Estimated by a model fitted to DFT

formula & space group & case & method & remark & result \\
\hline
monoclinic HfO2 & P21/c & Re on Hf's site next to Si on Hf's site & surrogate HSE06 & shallow levels aren't counted & energy of the -2/-3 transition below the conduction band bottom 0.4 eV \\
monoclinic ZrO2 & P21/c & antimony substituting for zirconium beside nitrogen replacing an oxygen atom & surrogate HSE06 & shallow levels aren't counted & transition level above valence band (+4/+3) 1.33 eV \\
alpha-Al2O3 & R-3c & complex of a Fe atom occupying an Al site and Zr replacing an Al atom & ML-estimated HSE06 & - & binding energy of the neutral pair 2.9 eV \\
bixbyite In2O3 & - & +1 state of Cl(O) diffusing via V(O) & ML-estimated r2SCAN & - & kinetic barrier to long-range diffusion 2.65 eV \\
4H-SiC & P63mc & Be at a site normally held by Si paired with substitutional Sb on the C site at nearest-neighbour distance & ML-predicted HSE06 & shallow levels aren't counted & +1/0 thermodynamic level (from VBM) 0.65 eV \\
wurtzite GaN & - & Cu_Ga-Fe_Ga pair & ML-predicted HSE06 & - & binding energy (positive if they attract) (Fermi level at the conduction band's bottom) -0.37 eV \\
monoclinic Ga2O3 & - & interstitial C with a vacancy on the O sublattice as its nearest neighbour & ML-predicted HSE06 & - & stabilization energy of the pair in v_O(0) + C_i(+1) → v_O–C_i(+1) 0.85 eV \\